Approximate values: calculated results with some random noise added.

The entry for a defect pair of sulfur incorporated on the oxygen sublattice and lithium incorporated on the gallium sublattice in monoclinic gallium oxide records the approximate HSE06 pair binding energy for neutral pair from neutral constituents (> 0 is attractive) as 2.14 eV.
Checked the approximate HSE06 pair binding energy for neutral pair from neutral constituents (> 0 is attractive) for Te on P's site next to interstitial H in zinc-blende GaP (F-43m) and got about 2.25 eV.
Modelling a defect pair of lithium incorporated on the beryllium sublattice and lithium incorporated on the beryllium sublattice in wurtzite beryllium oxide with approximate HSE06, one finds that the pair binding energy for neutral pair from neutral constituents (> 0 is attractive) is about 0.19 eV.
With the approximate HSE06 functional, the pair binding energy for neutral pair from neutral constituents (> 0 is attractive) for an oxygen–magnesium divacancy in periclase (magnesium oxide) works out to about 7.20 eV.
Property: pair binding energy for neutral pair from neutral constituents (> 0 is attractive); system: a defect pair of a vacancy on the carbon sublattice and phosphorus incorporated on the silicon sublattice in 3C-silicon carbide (#216); approximate HSE06 value: about 1.13 eV.
